Estimated by a model fitted to DFT

## Hf(10-11) (P63/mmc) on a Hf5Si3(10-10) (P63/mcm) substrate
ML-predicted r²SCAN+rVV10 results
work of separation W_sep: 3.88 J/m2

## Ru5Si3(110) (Pbam) on a HfGeTe4(010) (Cmc21) substrate
ML-predicted r²SCAN+rVV10 results
remark: this method failed a lab check: work of separation
work of separation W_sep: 1.78 J/m2

## Cu2HgSiTe4(110) (I-42m) on an As2S3(010) (P21/c) substrate
ML-predicted r²SCAN+rVV10 results
work of separation W_sep: 0.35 J/m2

## Ni3Sn4(001) (C2/m) on a CuS2(100) (Pa-3) substrate
ML-predicted r²SCAN+rVV10 results
work of separation W_sep: 1.23 J/m2

## I4/mmm In(001) on I41/amd Sn(110)
ML-predicted r²SCAN+rVV10 results
work of separation W_sep: 1.01 J/m2

## CaMg2As2(10-11) (P-3m1) on a Ba2CaWO6(110) (I4/m) substrate
ML-predicted r²SCAN+rVV10 results
work of separation W_sep: 1.09 J/m2

## PaN(111) (Fm-3m) on a Ni2Si(001) (Pnma) substrate
ML-predicted r²SCAN+rVV10 results
work of separation W_sep: 4.09 J/m2

## P63/mmc Be(0001) on P4/mmm FePt(101)
ML-predicted r²SCAN+rVV10 results
work of separation W_sep: 4.18 J/m2

## Fd-3m Ti2C(100) on Pm-3m BaSnO3(110)
ML-predicted r²SCAN+rVV10 results
remark: this method failed a lab check: work of separation
work of separation W_sep: 4.25 J/m2

## La(111) on LaInO3(001) (orthorhombic perovskite structure)
ML-predicted r²SCAN+rVV10 results
remark: this method failed a lab check: a work of adhesion's change between two substrates
work of separation W_sep: 3.04 J/m2

## P-3m1 SrZn2As2(10-11) on Pnnm CaCl2(010)
ML-predicted r²SCAN+rVV10 results
work of separation W_sep: 0.4 J/m2

## ScAl3(111) (Pm-3m) on a Ti3AlC(111) (Pm-3m) substrate
ML-predicted r²SCAN+rVV10 results
work of separation W_sep: 3.94 J/m2

## Ca2Si(001) (Pnma) on a CaS(100) (Fm-3m) substrate
ML-predicted r²SCAN+rVV10 results
work of separation W_sep: 0.73 J/m2

## TaB(001) (Cmcm) on a NbO(100) (Pm-3m) substrate
ML-predicted r²SCAN+rVV10 results
work of separation W_sep: 4.23 J/m2

## Cu2ZnGeSe4(001) (I-42m) on a Cu2CdSnTe4(001) (I-42m) substrate
ML-predicted r²SCAN+rVV10 results
work of separation W_sep: 0.45 J/m2

## Cu(111) on YPO4(100) (zircon structure)
ML-predicted r²SCAN+rVV10 results
remark: this method failed a lab check: a work of adhesion's change between two substrates
work of separation W_sep: 0.76 J/m2